Within ML-r²SCAN, a WB$_2$/Si (100) stack, with segregated S is found to have an interfacial energy of 1.5 J m-2.
a Pt/N-terminated diamond (100) stack was studied in ML-r²SCAN, where its interfacial energy equals 4.2 J m-2.
Within ML-r²SCAN, a WIr/diamond (100) stack is found to have an interfacial energy of 4.2 J m-2.
Within ML-r²SCAN, a TaPd$_3$/InAs (100) stack is found to have an interfacial energy of 0.6 J m-2.